Predictions of a model fitted to DFT for known or invented materials

We ran ML-r²SCAN+rVV10 on amorphous Mo98La2 oxide (remark: a learned potential made the glass) and found that its Young's modulus is 40.9 GPa.
We ran ML-r²SCAN+rVV10 on a-Al0.54Mg0.24Si0.22O1.49 (remark: a learned potential made the glass) and found that its Young's modulus is 121 GPa.
We ran ML-r²SCAN+rVV10 on amorphous Ge34Si10Se56 (remark: a learned potential made the glass) and found that its Young's modulus is 23.4 GPa.
We ran ML-r²SCAN+rVV10 on a-Zn0.41Al0.37Ga0.22O1.295 (remark: a learned potential made the glass) and found that its Young's modulus is 109 GPa.
We ran ML-r²SCAN+rVV10 on a-Zn0.34Ge0.24Si0.25B0.17O1.575 (remark: a learned potential made the glass) and found that its Young's modulus is 62 GPa.
When amorphous In62Zn14Cr13Ta11 oxide is calculated with ML-r²SCAN+rVV10 (remark: a learned potential made the glass), the Young's modulus is 101 GPa.
When a-Ta0.47Hf0.36Si0.17O2.235 is calculated with ML-r²SCAN+rVV10 (remark: a learned potential made the glass), the Young's modulus is 98 GPa.
When amorphous In52P48 oxide is calculated with ML-r²SCAN+rVV10 (remark: a learned potential made the glass), the Young's modulus is 72 GPa.